Formula & Space group & System & Theory & Remark & Result \\
\hline
Bi2Te2S & P-3c1 & Bi migration by the vacancy mechanism, charge: 2, path: the easiest & ML-r2SCAN+rVV10 on a learned potential's paths & - & migration barrier 1.4 eV \\
Cu$_{2}$UO$_{10}$As$_{2}$ & C2/m & - & ML-DFT (r2SCAN) & - & mean electron effective mass 11 electron masses \\
C$_{13}$Br$_{22}$Ba$_{5}$ & R3m & - & ML-hybrid DFT (HSE06) & - & predicted band gap 3.9 eV \\
CrAlY$_{2}$O$_{6}$ & P2$_{1}$/c & - & ML-r2SCAN+U & - & predicted band gap 3.5 eV \\
glassy Ge–Sb–Se (25 at.% Ge, 18 at.% Sb and 57 at.% Se) & - & - & ML-DFT (r2SCAN) & a learned potential made the glass & static dielectric constant 18 \\
glassy As–Sb–Te–Se (22 at.% As, 17 at.% Sb, 36 at.% Te and 25 at.% Se) & - & - & ML-r2SCAN with HSE06's shift & a learned potential made the glass; this method failed a lab check & predicted Tauc gap 0.9 eV \\
HfO$_{2}$(010) (Pbca)/YScO$_{3}$(110) interface & - & - & ML-r2SCAN+rVV10 with HSE06 band edges & - & valence offset (film less substrate) -0.5 eV \\
Hf$_{3}$Ge$_{2}$ deposited on Si(111), with interfacial Mg & - & - & ML-r2SCAN with HSE06 band edges & this method failed a lab check & electron barrier 0.4 eV \\
interface of GaAs$_{0.125}$P$_{0.5625}$Sb$_{0.3125}$ with In$_{x}$Al$_{1-x}$P (x = 0.5) (substrate: GaAs(001)) & - & - & ML-HSE06 with spin–orbit coupling & this method failed a lab check & electron barrier from the first layer into the second -0.2 eV \\
PtGe(011) contact on Y$_{3}$TaO$_{7}$(010) & - & - & ML-r2SCAN+rVV10 with HSE06 band edges & this method failed a lab check & electron barrier 1.9 eV \\
IrAlCrGe & F$\bar{4}$3m & (100) surface & ML-DFT (r2SCAN) & - & work function 4.2 eV \\
glassy Ge-Sr-Ta-O-N (cation ratio Ge:Sr:Ta = 64:27:9, N/(N+O) = 0.18) & - & - & ML-hybrid DFT (HSE06) & a learned potential made the glass & predicted gap with tail states 3.9 eV \\
1L Sb$_{2}$Te$_{3}$ on a Cd(10$\bar{1}$0) electrode & - & - & ML-r2SCAN+rVV10 with HSE06 band edges & this method failed a lab check & electron barrier -0.2 eV \\
SnPdP & C2/m & Sn–Pd antisite pair, charge: 0 & ML-DFT (r2SCAN) & - & energy to exchange two nearby atoms 1.8 eV \\
InZnAgTe$_{3}$ & Cm & (31$\bar{1}$) surface, from the bulk band edges & ML-hybrid DFT (HSE06) & - & ionization potential 5.3 eV \\
amorphous SiO$_{2}$/HfO$_{2}$ stack with an oxide layer whose cations are 50% cerium and 50% strontium & - & - & ML-DFT (r2SCAN) & a learned potential made the glass; this method failed a lab check; the HfO2 is largely crystalline & threshold shift -0.73 V \\
delafossite-structured PdCoO$_{2}$(01$\bar{1}$2) covered by Pb(111) & - & - & ML-r2SCAN+rVV10 & this method failed a lab check & work of separation 1.3 J/m² \\
Co$_{2}$CuLuO$_{4}$ & P3m1 & - & ML-r2SCAN and HSE06 & - & electronic permittivity 4.8 \\
In$_{4}$CaSe$_{7}$ & C2 & (20$\bar{3}$) surface, from the bulk band edges & ML-hybrid DFT (HSE06) & - & ionization potential 6.5 eV \\
Ti$_{3}$Au deposited on CdZnTe$_{2}$(001) & - & - & ML-DFT (r2SCAN) & - & interface energy 0.5 J/m² \\
Re(0001) on SiO2(001) (α-cristobalite structure) & - & - & ML-r2SCAN+rVV10 with HSE06 band edges & - & electron barrier 3.4 eV \\
fluorite-structured BaF$_{2}$(110) covered by Pb(001) & - & - & ML-r2SCAN+rVV10 & this method failed a lab check & work of separation 0.2 J/m² \\
P-4m2 AlInAs2(001) [zincblende (100)] on I4/mmm TiAl3(101) & - & - & ML-r2SCAN+rVV10 & this method failed a lab check & work of separation 2.1 J/m² \\
V$_{3}$CrAuTe$_{8}$ & R3m & - & ML-DFT (r2SCAN) & without LO-TO splitting & highest zone-center phonon frequency 258 cm⁻¹ \\
NiSi deposited on β-Ga$_{2}$O$_{3}$(100) & - & - & ML-r2SCAN with HSE06 band edges & this method failed a lab check & electron barrier 0.3 eV \\
solid solution of indium in molybdenum at a temperature of 900 K & - & - & ML-DFT (r2SCAN) & - & free energy of segregation to grain boundaries -0.9 eV \\
BeTi$_{3}$B$_{5}$ & R32 & - & ML-DFT (r2SCAN) & - & bulk modulus 241 GPa \\
Sn$_{3}$In$_{3}$Ba$_{10}$ & P$\bar{6}$2m & (10$\bar{1}$1) surface & ML-DFT (r2SCAN) & - & surface energy 0.5 J/m² \\
LaPd$_{5}$ deposited on 6H-SiC(000$\bar{1}$) & - & - & ML-DFT (r2SCAN) & - & interface energy 0.6 J/m² \\
C$_{14}$H$_{13}$NO$_{6}$Zn & Pm & - & ML-r2SCAN+rVV10 & - & hole mass 7 m_e \\
GeAsSe & C2/m & F dopant on a Se site (F$_{Se}$) & ML-hybrid DFT (HSE06) & further charges may be stable & transition level above valence band (+1/0) 0.5 eV \\
B6 Hf4 W1 Zn1 & P1 & - & ML-DFT (r2SCAN) & - & plasma frequency 2.8 eV \\